Machine-learning estimates, not calculations

When the V_Si-Be_i pair in diamond cubic Si is calculated with ML-HSE06, the binding energy with the Fermi level at the valence band's top is 1.32 eV. We ran ML-estimated HSE06 on substitutional P on the B site as a nearest neighbour of Ga on the B sublattice in bulk hexagonal BN and found that its energy gain upon Ga_B(-1) + P_B(-1) → Ga_B–P_B(-2) is 0.93 eV. When Cl on the As sublattice directly beside substitutional Ge on the B site in cubic BAs (space group F-43m) is calculated with ML-HSE06 (remark: shallow levels aren't counted), the transition level above valence band (+1/0) is 1.67 eV. We ran ML-r2SCAN on the 0 state of interstitial Zn in zircon, ZrSiO4 and found that its activation energy for migration is 0.34 eV.